Surrogate-model predictions

* rutile GeO2, Pt interstitial migration, neutral charge state: ML-predicted r2SCAN meta-GGA migration barrier 0.8 eV
* 4H-SiC, Vac_C-mediated Ta_C diffusion, 2+ charge state: surrogate HSE06 hybrid DFT migration barrier 5.96 eV
* tetragonal ZrO2, Vac_Zr-mediated Ge_Zr diffusion, 4- charge state: ML-predicted HSE06 hybrid DFT migration barrier 2.93 eV
* zircon-type HfSiO4, Mn interstitial migration, 1+ charge state: ML-r2SCAN meta-GGA migration barrier 0.51 eV
* zinc-blende ZnTe, Vac_Zn-mediated Ge_Zn diffusion, 2- charge state: ML-r2SCAN meta-GGA migration barrier 1.62 eV